# Approximate values from a learned model for materials that may not exist

ML-r2SCAN predicts that ErWC2 (Pnma) has a reflectivity for light of wavelength 450 nm of 44.3 %. ML-r2SCAN predicts that Ti4PdIn4 (C2/m) has a reflectivity for light of wavelength 450 nm of 47.9 %. ML-r2SCAN gives Ca3Mg4Al4 (Immm) a reflectivity for light of wavelength 450 nm of 66.4 %. ML-r2SCAN gives Sn5O (Cmmm) a reflectivity for light of wavelength 450 nm of 67.5 %.